Machine-learning estimates for materials that may not exist (not simulated directly).

Calculations on MgI$_2$(0001) [P$\bar{3}$m1] covered by Rh(111) [Fm$\bar{3}$m] with ML-r2SCAN+rVV10 (remark: this method failed a lab check) yield a work of separation of 0.6 J/m^2. With ML-r2SCAN+rVV10, we obtain for NbC(100) [Fm$\bar{3}$m] covered by Ti$_2$O(01$\bar{1}$1) [P$\bar{3}$m1] (remark: this method failed a lab check) a work of separation of 3.2 J/m^2. Calculations on GdGaO$_3$(001) [Pnma] covered by Co(0001) [P6$_3$/mmc] with ML-r2SCAN+rVV10 (remark: this method failed a lab check) yield a work of separation of 1.7 J/m^2. With ML-r2SCAN+rVV10, we obtain for Sr$_3$P$_4$(010) [Fdd2] covered by Sr$_2$NBr(10$\bar{1}$4) [R$\bar{3}$m] (remark: this method failed a lab check) a work of separation of 0.7 J/m^2. With ML-r2SCAN+rVV10, we obtain for AlGaN$_2$(110) [Pmc2$_1$] [wurtzite (10-10)] covered by Ag$_2$F(10$\bar{1}$0) [P$\bar{3}$m1] (remark: this method failed a lab check) a work of separation of 2.2 J/m^2. Calculations on Pb$_2$ZrTiO$_6$(110) [I4mm] [perovskite (100)] covered by La$_2$O$_3$(0001) [P$\bar{3}$m1] with ML-r2SCAN+rVV10 (remark: this method failed a lab check) yield a work of separation of 1.6 J/m^2. Calculations on Nb$_3$S$_4$(10$\bar{1}$0) [P6$_3$/m] covered by BaO$_2$(001) [I4/mmm] with ML-r2SCAN+rVV10 (remark: this method failed a lab check) yield a work of separation of 2.2 J/m^2. With ML-r2SCAN+rVV10, we obtain for Ni$_3$Sn$_4$(001) [C2/m] covered by B$_4$C(010) [Cm] (remark: this method failed a lab check) a work of separation of 3.0 J/m^2. Calculations on Pm-3m YZn(111) on P4/mmm CoPt(101) with ML-r2SCAN+rVV10 (remark: this method failed a lab check) yield a work of separation of 3.5 J/m^2. With ML-r2SCAN+rVV10, we obtain for HfO$_2$(111) [Fm$\bar{3}$m] covered by MoSe$_2$(0001) [P6$_3$/mmc] (remark: this method failed a lab check) a work of separation of 0.4 J/m^2. Calculations on MoO$_2$(010) [P2$_1$/c] covered by Hf$_5$Ge$_3$(0001) [P6$_3$/mcm] with ML-r2SCAN+rVV10 (remark: this method failed a lab check) yield a work of separation of 3.5 J/m^2. Calculations on Cmce Ga(100) on P63/mmc WSe2(0001) with ML-r2SCAN+rVV10 (remark: this method failed a lab check) yield a work of separation of 0.4 J/m^2. Calculations on R3m NiS(10-11) on P21/c TaON(100), fit 2 with ML-r2SCAN+rVV10 (remark: this method failed a lab check) yield a work of separation of 0.8 J/m^2. Calculations on Cmcm ZrSi2(010) on P63/mmc Ru(0001) with ML-r2SCAN+rVV10 (remark: this method failed a lab check) yield a work of separation of 5.1 J/m^2. Calculations on Pm-3m HoTl(110) on P21/c HfO2(10-1) with ML-r2SCAN+rVV10 (remark: this method failed a lab check) yield a work of separation of 1.9 J/m^2. Calculations on P63/mmc Zr(0001) on C2221 Y3TaO7(010), fit 2 with ML-r2SCAN+rVV10 (remark: this method failed a lab check) yield a work of separation of 1.8 J/m^2. Calculations on Sc$_2$O$_2$S(0001) [P6$_3$/mmc] covered by ScAs(100) [Fm$\bar{3}$m] with ML-r2SCAN+rVV10 (remark: this method failed a lab check) yield a work of separation of 0.8 J/m^2. Calculations on PbS(110) [Fm$\bar{3}$m] covered by Ta$_2$Si(101) [I4/mcm] with ML-r2SCAN+rVV10 (remark: this method failed a lab check) yield a work of separation of 2.1 J/m^2. With ML-r2SCAN+rVV10, we obtain for GaSb(110) [F$\bar{4}$3m] covered by TiO$_2$(101) [I4$_1$/amd] (remark: this method failed a lab check) a work of separation of 0.4 J/m^2. Calculations on Os(10$\bar{1}$0) [P6$_3$/mmc] covered by NbRu(101) [P4/mmm], fit 2 with ML-r2SCAN+rVV10 (remark: this method failed a lab check) yield a work of separation of 5.7 J/m^2. With ML-r2SCAN+rVV10, we obtain for InS(100) [Pnnm] covered by NdBO$_3$(011) [Pnma] (remark: this method failed a lab check) a work of separation of 0.4 J/m^2. Calculations on Ba$_2$ZnSb$_2$(010) [Ibam] covered by PdGe(111) [Pnma] with ML-r2SCAN+rVV10 (remark: this method failed a lab check) yield a work of separation of 1.2 J/m^2. With ML-r2SCAN+rVV10, we obtain for Cu$_2$ZnGeSe$_4$(001) [I$\bar{4}$2m] covered by Nb$_5$B$_6$(010) [Cmmm] (remark: this method failed a lab check) a work of separation of 2.9 J/m^2. Calculations on Co$_2$MnSi(110) [Fm$\bar{3}$m] covered by FeNi$_3$(110) [Pm$\bar{3}$m] with ML-r2SCAN+rVV10 (remark: this method failed a lab check) yield a work of separation of 4.4 J/m^2.